Estimates for ideal, clean interfaces

Task: estimate the ML-predicted r²SCAN+rVV10 result for cubic Nb(110) with a cubic YSb(100) overlayer.
Answer: work of separation 2.21 J/m²

Q: What does ML-predicted r²SCAN+rVV10 give for tetragonal Sr4P2O(101) with a monoclinic ZrO2(110) overlayer?
A: The work of separation is 1.42 J/m².